According to ML-DFT-r2SCAN, Sr₂MnO₃ (Pnma) has a hole effective mass m_p* of 13 m₀.
At the ML-r2SCAN+rVV10, averaged at 300 K level, Hg(OH)F (P63mc) shows an average hole effective mass of 2.3 m₀.
At the ML-r2SCAN+rVV10 level, NaIn2Se4 (P-1) shows a hole effective mass m_p* of 1.5 m₀.
According to ML-r2SCAN+rVV10, C₁₅H₁₂ClNO (P2₁) has a hole effective mass m_p* of 9 m₀.